{"formula": "Cs3UPu2S6", "sg": "C2/m", "case": "(20-1) surface", "xc": "ML-r2SCAN+rVV10", "surface energy per unit area [J/m^2]": 0.5}